Values estimated by a neural network for materials that may not exist (not calculations).

Ni$_{3}$B in contact with InGaAs$_{2}$(001)
functional: ML-r²SCAN
interface energy per unit area: 1.1 J/m2